## SrSnTa2O8 (space group R-3m)
ML-r2SCAN results
electron band mass: 0.91 m_e

## W4CoSi (space group No. 124)
ML-r2SCAN results
B0: 308 GPa

## Ba3Sr8Ag2Pd8(111) surface (space group No. 227)
ML-r2SCAN results
WF: 2.33 eV

## ScPt3(100)/Ba2MgWO6(100)
ML-r2SCAN+rVV10 with HSE06 band edges results
remark: this method failed a lab check
electron Schottky barrier: 0.75 eV